Machine-learning estimates, not calculations

theta-Al<sub>2</sub>O<sub>3</sub> in C2/m, pair made of carbon at the oxygen position and nitrogen at the oxygen position / surrogate HSE06 (remark: shallow levels aren't counted) / acceptor ionization energy (0/1-) 3.56 eV